All values below are estimates from a machine-learned model of what the named method would give, not calculations or measurements. Some random noise has been added.

For the Sn-on-Ge substitution sitting between the Mg film and the Ge(001) surface (remark: an idealized interface), the segregation energy per atom (most stable interface position minus a position inside the semiconductor) at the ML-estimated r2SCAN level of theory is about -0.2 eV.
Result for interstitial Zn at an interface site in the Nb3Ge/Ge(111) stack (remark: an idealized interface), ML-estimated r2SCAN level, segregation energy per atom (most stable interface position minus a position inside the semiconductor): about -1.6 eV.
Checked the ML-estimated r2SCAN+rVV10 relaxed separation energy per unit area for Ag(111) in contact with Ta2O5(100) (B-type pentoxide structure) across an interface containing an amount of S equivalent to 1/4 ML (remark: this method failed a lab check: a work of adhesion's change between two substrates) and got 0.6 J/m2.
If you need the pairing energy (isolated neutral defects minus neutral pair, positive if bound) for GaAs containing substitutional Bi on the As site and an extra N atom between lattice sites as nearest neighbours, ML-estimated HSE06 gives -0.16 eV.
The neutral-pair binding energy (positive when the pair is more stable than its separate neutral parts) that ML-estimated HSE06 assigns to a vacancy on the N sublattice with Zn at an interstitial site as its nearest neighbour in BN (P63/mmc) is 4.4 eV.
Evaluating the segregation energy (best interface site versus semiconductor bulk, negative values favour pile-up) for a single Be atom replacing Si placed at the Pt2Sn3 (relaxed from COD 1522860)-on-Si(110) interface (remark: an idealized interface) with ML-estimated r2SCAN gives -1.6 eV.
Applied to Pt(001) on TiO2(100) (rutile structure) with F impurities at 8.6e14 cm⁻² where the two meet (remark: not checked against measurements), ML-estimated r2SCAN gives the work of separation as about 1.06 J/m².
System: an interface between NiGa and Ge(001) containing Sn substituting for Ge (remark: an idealized interface); functional: ML-estimated r2SCAN; bulk-to-interface transfer energy (dopant energy at the best interface site minus that in the semiconductor): about -0.27 eV.
ML-estimated r2SCAN predicts the work of adhesion (energy per area to part the interface into relaxed surfaces, leaving the impurity where the energy is lower) for Au(111) on FeB-type TiSi(001) with Al impurities at 1.3e15 cm⁻² between them (remark: not checked against measurements) to be 1.63 J/m2.
What does ML-estimated r2SCAN give for the interfacial work of separation (both surfaces relaxed, impurity retained by the one that binds it more strongly) of the Ag(111)/Nb2O5(111) (B-type pentoxide structure) interface with O at an areal density of 6.9 nm^-2 (remark: not checked against measurements)? 1.0 J/m2.
For Ru(0001) in contact with Ta2C(01-12) (anti-CdI2 structure) across an interface containing 3/4 ML of O (remark: this method has passed no lab check, and failed one on pairs that react), we find the ML-estimated r2SCAN+rVV10 relaxed interfacial work of separation to be 1.5 J/m2.
